CaMn2Fe2F11 [C2/c]
functional: ML-r2SCAN+U
predicted E_g: 2.35 eV

CuMnWO6 [P-1]
functional: ML-r2SCAN+U
formation energy from the elements: -1.75 eV atom⁻¹

Bi7V8WO32 [P1]
functional: ML-r2SCAN
G: 38.9 GPa

Li8BaAg4 [I4/mmm], (112) surface
functional: ML-r2SCAN
surface energy σ: 0.56 J/m^2